Formula & Symmetry & Theory & B$_{0}$ [GPa] \\
\hline
BaLaScZrO6 & Pmc21 & ML-r2SCAN & 155 \\